Approximate values from a learned model for materials that may not exist

Compound	Symmetry	Method	n(589 nm)
O14 Sb1 V5	Pnma, No. 62	ML-r2SCAN shifted to the HSE06 gap	2.45
C12H16Cl2CuI4O2	P-1	ML-r2SCAN+rVV10 shifted to the HSE06 gap	1.95
ordered Gd₂CrSi₀.₇₅Ge₀.₂₅O₈	P2₁, No. 4	ML-r2SCAN shifted to the HSE06 gap	2.07
Co2 O7 Sc2	Fd3̄m, No. 227	ML-r2SCAN+U shifted to the HSE06 gap	3.42
C₁₆H₁₀Bi₄	P422, No. 89	ML-r2SCAN+rVV10 shifted to the HSE06 gap	2.63
ordered PoBr₀.₅I₀.₅	I4̄2d, No. 122	ML-r2SCAN+rVV10 shifted to the HSE06 gap	4.24
Na2SnCl6	P21/c	ML-r2SCAN+rVV10 shifted to the HSE06 gap	1.77
Eu1 K1 P1 S4	I4₁/acd, No. 142	ML-r2SCAN shifted to the HSE06 gap	2.17